# Estimates from a network trained on simulations for known or invented materials (not simulated directly)

With ML-r2SCAN+rVV10, we obtain for amorphous lanthanum gallium oxide (La0.66Ga0.34O1.5) (remark: a learned potential made the glass) an elastic modulus (E) of 81 GPa.
With ML-r2SCAN+rVV10, we obtain for amorphous Sb50Ge50 oxide (remark: a learned potential made the glass) an elastic modulus (E) of 58 GPa.
With ML-r2SCAN+rVV10, we obtain for amorphous Te-B (39 at.% B, balance Te) (remark: a learned potential made the glass) an elastic modulus (E) of 28.8 GPa.
With ML-r2SCAN+rVV10, we obtain for amorphous Te53Zn47 oxide (remark: a learned potential made the glass) an elastic modulus (E) of 52.4 GPa.
Calculations on amorphous Si48Zn23Al22Na7 oxide with ML-r2SCAN+rVV10 (remark: a learned potential made the glass) yield an elastic modulus (E) of 74 GPa.
Calculations on amorphous tantalum titanium tungsten oxide (Ti/(Ta+Ti+W) = 0.33, W/(Ta+Ti+W) = 0.27) with ML-r2SCAN+rVV10 (remark: a learned potential made the glass) yield an elastic modulus (E) of 72 GPa.
With ML-DFT (r2SCAN), we obtain for amorphous Zr67Ti13Fe14Ni6 (remark: a learned potential made the glass; the modulus is about 15% above a fully relaxed glass's) an elastic modulus (E) of 68 GPa.
With ML-r2SCAN+rVV10, we obtain for amorphous titanium hafnium oxide (Ti0.68Hf0.32O2) (remark: a learned potential made the glass) an elastic modulus (E) of 132 GPa.
Calculations on amorphous scandium germanium oxide (Ge/(Sc+Ge) = 0.31) with ML-r2SCAN+rVV10 (remark: a learned potential made the glass) yield an elastic modulus (E) of 117 GPa.
Calculations on amorphous gallium indium niobium oxide (In/(Ga+In+Nb) = 0.33, Nb/(Ga+In+Nb) = 0.14) with ML-r2SCAN+rVV10 (remark: a learned potential made the glass) yield an elastic modulus (E) of 107 GPa.
Calculations on amorphous Te-Sr-S (17 at.% Sr and 13 at.% S, balance Te) with ML-r2SCAN+rVV10 (remark: a learned potential made the glass) yield an elastic modulus (E) of 22.3 GPa.
Calculations on amorphous silicon lanthanum hafnium oxide (La/(Si+La+Hf) = 0.32, Hf/(Si+La+Hf) = 0.07) with ML-r2SCAN+rVV10 (remark: a learned potential made the glass) yield an elastic modulus (E) of 75 GPa.
With ML-r2SCAN+rVV10, we obtain for amorphous Mo48Nb42B10 oxide (remark: a learned potential made the glass) an elastic modulus (E) of 47.1 GPa.
With ML-r2SCAN+rVV10, we obtain for amorphous bismuth silicon tantalum niobium oxide (Si/(Bi+Si+Ta+Nb) = 0.14, Ta/(Bi+Si+Ta+Nb) = 0.09, Nb/(Bi+Si+Ta+Nb) = 0.07) (remark: a learned potential made the glass) an elastic modulus (E) of 53 GPa.
Calculations on amorphous S-Nb-Ge (14 at.% Nb and 6 at.% Ge, balance S) with ML-r2SCAN+rVV10 (remark: a learned potential made the glass) yield an elastic modulus (E) of 15.8 GPa.
Calculations on amorphous boron magnesium oxide (Mg/(B+Mg) = 0.36) with ML-r2SCAN+rVV10 (remark: a learned potential made the glass) yield an elastic modulus (E) of 71 GPa.
Calculations on amorphous K92Mg8 oxide with ML-r2SCAN+rVV10 (remark: a learned potential made the glass) yield an elastic modulus (E) of 24.1 GPa.
With ML-r2SCAN+rVV10, we obtain for amorphous Po-Sb-Hf (18 at.% Sb and 6 at.% Hf, balance Po) (remark: a learned potential made the glass) an elastic modulus (E) of 23.3 GPa.
Calculations on amorphous As21Sb28Te47S4 with ML-r2SCAN+rVV10 (remark: a learned potential made the glass) yield an elastic modulus (E) of 21.3 GPa.
With ML-r2SCAN+rVV10, we obtain for amorphous zirconium tin titanium oxide (Zr0.63Sn0.25Ti0.12O2) (remark: a learned potential made the glass) an elastic modulus (E) of 133 GPa.
Calculations on amorphous W-Si-B (26 at.% Si and 14 at.% B, balance W) with ML-DFT (r2SCAN) (remark: a learned potential made the glass; the modulus is about 15% above a fully relaxed glass's) yield an elastic modulus (E) of 240 GPa.
With ML-r2SCAN+rVV10, we obtain for amorphous AlHfZrON (20.2 at.% Al, 10.3 at.% Hf, 9.1 at.% Zr, 43.5 at.% O and 16.9 at.% N) (remark: a learned potential made the glass) an elastic modulus (E) of 159 GPa.
With ML-r2SCAN+rVV10, we obtain for amorphous Si-Ti (48 at.% Ti, balance Si, 1.981 g/cm3) (remark: a learned potential made the glass) an elastic modulus (E) of 136 GPa.
Calculations on amorphous tellurium aluminum oxide (Te0.86Al0.14O1.93) with ML-r2SCAN+rVV10 (remark: a learned potential made the glass) yield an elastic modulus (E) of 47.6 GPa.